Source of all values: a machine-learned model estimating the named method's output, not calculations or measurements. Some random noise has been added.

The estimated HSE06 pair binding energy for the first-neighbour pair formed by an extra Co atom between lattice sites and Sb on the O sublattice in SrTiO3 (I4/mcm) (remark: all defects neutral) is about 1.87 eV.
Density functional theory with estimated r2SCAN puts the work of adhesion (energy per area to part the interface into relaxed surfaces, leaving the impurity where the energy is lower) for the TiAl(101)/CaZrO3(001) (orthorhombic perovskite structure) interface with N at an areal density of 9.8 nm^-2 (remark: not checked against measurements) at 1.50 J/m².
Evaluating the defect-pair binding energy (all species neutral, positive for attraction) for a single F atom replacing S paired with the P-on-S substitution at nearest-neighbour distance in monolayer MoS2 with estimated HSE06 gives 1.4 eV.
With the estimated r2SCAN functional, the solute segregation energy (energy with the dopant at its preferred interface site less that with it in the semiconductor) for one Sc atom in an interstitial position at the interface of Mo3Ge on Ge(111) (remark: an idealized interface) works out to about -1.8 eV.
The estimated HSE06 result for the binding energy (energy released when two neutral defects form a neutral pair) of substitutional Zn on the Hf site in the first coordination shell of the Sr_Zr substitutional defect in HfZrO4 (Pc) is about 0.1 eV.
Checked the estimated r2SCAN relaxed film-substrate work of separation for an overlayer of Cd(0001) on rock salt-type CaO(110) with F at a coverage of 0.87 ML at the buried interface (remark: not checked against measurements) and got 2.2 J/m2.
Evaluating the relaxed adhesion energy (work per area to split the interface, minimized over which surface keeps the impurity) for α-MoB-type WB(110) coated with NiAl(110), with an amount of F equivalent to 0.61 ML at the boundary (remark: not checked against measurements) with estimated r2SCAN gives 0.8 J/m2.
Note on F on the Te sublattice and Be at a site normally held by Zn on neighbouring sites in ZnTe (remark: all defects neutral): pair binding energy with estimated HSE06 is 0.3 eV.
Within estimated HSE06, the interstitial detachment energy (cost of moving the added interstitial far from the cluster, all species neutral) for interstitial O attached to a dopant-vacancy complex of composition TeV in silicon comes to 2.59 eV.
Based on estimated HSE06, the neutral-pair binding energy for a pair of adjacent defects in bixbyite Y2O3 comprising substitutional Mn on the Y site and substitutional Cd on the Y site is estimated at 0.72 eV.
The estimated r2SCAN result for the best-site segregation energy of a single vanadium interstitial at the interface that Si(111) forms with Pb (remark: an idealized interface) is -0.97 eV.
We report the estimated HSE06 neutral-state binding energy for Mg on a host lattice site and the F-on-Ge substitution side by side in germanium as 2.91 eV.
The predicted segregation energy (energy change on moving the dopant from inside the semiconductor to its most stable interface site) for one S atom in an interstitial position where Mo meets Ge(110) (remark: an idealized interface), using estimated r2SCAN, is -2.3 eV.
Checked the estimated HSE06 association energy (energy released on pairing, with all species neutral) for a complex of the C interstitial and the Ag_i defect at nearest-neighbour separation in litharge-type SnO and got 0.27 eV.
The estimated r2SCAN+rVV10 data give the relaxed work of separation (cost per unit area of detaching the film, with the impurity on the more favourable face) for the RuAl(110)/bixbyite-type In2O3(110) interface after the addition of Cl at 6.9 atoms per nm² (remark: this method failed a lab check: a work of adhesion's change between two substrates) as 0.7 J/m2.
Density functional theory with estimated r2SCAN puts the segregation energy (negative when the best interface site is more stable than a site inside the semiconductor) for Mg at a site normally held by Si located at the Si(110)/EuSi2 (ThSi2 type) boundary (remark: an idealized interface) at -3.32 eV.
What does estimated r2SCAN give for the interface segregation energy (lowest-energy interface site minus semiconductor bulk site) of an interstitial Zn atom at the interface of Si(001) with an overlayer of Cd (remark: an idealized interface)? -1.79 eV.
